monoclinic AgGaTeS (space group Cc, No. 9), gallium-site platinum by an ML model of the study of a defect (r²SCAN+rVV10, against HSE06's band edges) (remark: further charges may be stable) → defect formation energy (DFE) with E_F at the center of the band gap, under defect-favoring growth conditions 2.35 eV
monoclinic Ca₂YAgHg₂O₆ (space group P2₁/m, No. 11), calcium-site lithium by an ML model of the study of a defect (r²SCAN, against HSE06's band edges) (remark: further charges may be stable) → defect formation energy (DFE) with E_F at the center of the band gap, under defect-favoring growth conditions 0.64 eV
orthorhombic KCuThSe₂S (space group Cmcm, No. 63), sulfur-site tin, in the growth that favours it most by ML-r²SCAN with HSE06 band edges (remark: further charges may be stable) → energy of defect formation with the Fermi level at the gap centre 2.59 eV
cubic Ca₆HfO₈ (space group Fm3̄m, No. 225), calcium antisite on the hafnium site by an ML model of the study of a defect (r²SCAN, against HSE06's band edges, with one trapped carrier's self-interaction removed) (remark: further charges may be stable) → defect formation energy (DFE) with E_F at the center of the band gap, under defect-favoring growth conditions 1.00 eV